formula & space group & system & functional & remark & result \\
\hline
film of Ni2Ga3 on Si(100), with interfacial B & - & - & ML-r²SCAN with HSE06 band edges & this method failed a lab check & n-type Schottky barrier height 0.63 eV \\
fcc Zn & - & isolated As impurity & ML-DFT (r2SCAN) & - & solution energy E_sol (elemental solute reference) 0.72 eV \\
film of ErZn12 on AlGaAs2(110) & - & - & ML-r²SCAN with HSE06 band edges & this method failed a lab check; 4f levels left out & n-type Schottky barrier height 0.85 eV \\
Li4 Mn1 Ni3 O16 P4 & Pm & - & ML-r²SCAN+U and HSE06 & - & static dielectric constant κ 7.8 \\